Machine-learning estimates, not calculations

Q: What does ML-predicted r2SCAN+rVV10 give for cubic lanthanum(111)/hexagonal silver cobalt oxide (0001) (remark: this method failed a lab check: work of separation)?
A: The interface separation energy is 3.58 J m-2.

Task: estimate the ML-predicted r2SCAN+rVV10 result for tin dioxide (101) covered by aluminum(111) (remark: this method failed a lab check: a work of adhesion's change between two substrates).
Answer: work of interfacial separation per unit area 3.51 J m-2

Task: estimate the ML-predicted r2SCAN+rVV10 result for Pm-3m YbHg(110) on I4/mmm TiAl3(112).
Answer: interface separation energy 2.22 J m-2

Task: estimate the ML-predicted r2SCAN+rVV10 result for P63/mmc Sr(0001) on P63/mmc Ho(10-11).
Answer: interface separation energy 1.38 J m-2

Task: estimate the ML-predicted r2SCAN+rVV10 result for body-centered cubic vanadium(110)/orthorhombic Fe<sub>3</sub>Al<sub>2</sub>Si<sub>4</sub>(010).
Answer: interface separation energy 3.82 J m-2

Task: estimate the ML-predicted r2SCAN+rVV10 result for cubic ScPt<sub>3</sub>(111)/orthorhombic chromium monoboride (010).
Answer: interface separation energy 4.18 J m-2

Q: What does ML-predicted r2SCAN+rVV10 give for cubic iron(II,III) oxide (100)/full-Heusler Co<sub>2</sub>FeAl(100)?
A: The interface separation energy is 3.22 J m-2.

Task: estimate the ML-predicted r2SCAN+rVV10 result for monoclinic Ta<sub>2</sub>Se<sub>3</sub>(10-1)/trigonal Ti<sub>3</sub>O(10-10).
Answer: interface separation energy 1.85 J m-2

Q: What does ML-predicted r2SCAN+rVV10 give for Fm-3m Ag(110) on Cmcm ZrGe2(021)?
A: The interface separation energy is 1.82 J m-2.

Task: estimate the ML-predicted r2SCAN+rVV10 result for Pnma TiB(001) on P4132 Ta3Al2C(100).
Answer: interface separation energy 4.61 J m-2

Task: estimate the ML-predicted r2SCAN+rVV10 result for body-centered cubic molybdenum(100)/ζ-Fe2N-type ditungsten carbide (010).
Answer: interface separation energy 5.39 J m-2

Q: What does ML-predicted r2SCAN+rVV10 give for face-centered cubic gold(111)/orthorhombic potassium triselenide (100) (remark: this method failed a lab check: work of separation)?
A: The interface separation energy is 0.84 J m-2.

Q: What does ML-predicted r2SCAN+rVV10 give for cubic Co<sub>2</sub>MnSi(110)/cubic Mo<sub>3</sub>Ge(110)?
A: The interface separation energy is 4.44 J m-2.

Task: estimate the ML-predicted r2SCAN+rVV10 result for cubic SrTl(100)/cubic MgAu(111).
Answer: interface separation energy 1.88 J m-2

Task: estimate the ML-predicted r2SCAN+rVV10 result for hexagonal lanthanum(0001)/cubic HoTl(100).
Answer: interface separation energy 2.26 J m-2

Task: estimate the ML-predicted r2SCAN+rVV10 result for hexagonal molybdenum phosphide (10-11)/face-centered cubic palladium(111).
Answer: interface separation energy 4.05 J m-2

Task: estimate the ML-predicted r2SCAN+rVV10 result for rhombohedral BiAlO<sub>3</sub>(11-20)/rhombohedral RbSmO<sub>2</sub>(10-14).
Answer: interface separation energy 1.21 J m-2

Task: estimate the ML-predicted r2SCAN+rVV10 result for magnesium carbonate (10−14) covered by lead(001) (remark: this method failed a lab check: a work of adhesion's change between two substrates).
Answer: work of interfacial separation per unit area 0.32 J m-2

Q: What does ML-predicted r2SCAN+rVV10 give for cubic hafnium nitride (100)/orthorhombic tungsten diphosphide (010)?
A: The interface separation energy is 2.06 J m-2.

Task: estimate the ML-predicted r2SCAN+rVV10 result for yttrium orthovanadate (100) covered by zirconium(0001) (remark: this method failed a lab check: a work of adhesion's change between two substrates).
Answer: work of interfacial separation per unit area 2.32 J m-2

Task: estimate the ML-predicted r2SCAN+rVV10 result for Fm-3m Al(111) on Fm-3m Ar(110) (remark: this method failed a lab check: work of separation).
Answer: interface separation energy 0.13 J m-2

Task: estimate the ML-predicted r2SCAN+rVV10 result for P6/mmm BaAg5(10-10) on I4/mmm K2UO4(001) (remark: this method failed a lab check: work of separation).
Answer: interface separation energy 0.51 J m-2

Q: What does ML-predicted r2SCAN+rVV10 give for hexagonal palladium monotelluride (0001)/tetragonal iron platinum (001)?
A: The interface separation energy is 2.88 J m-2.

Task: estimate the ML-predicted r2SCAN+rVV10 result for hexagonal Nb<sub>3</sub>Se<sub>4</sub>(10-10)/3C-Ag(100).
Answer: interface separation energy 1.24 J m-2